The (001) surface of Ti2TaRe2Cu2 (I4/mmm) was studied in ML-r2SCAN, where its work function equals 4.27 eV.